Learned estimates of DFT results:

A (100) slab of hafnium sulfide (Hf2S) (space group Pnnm) was studied in ML-r2SCAN, where its γ_surf equals 1.4 J/m².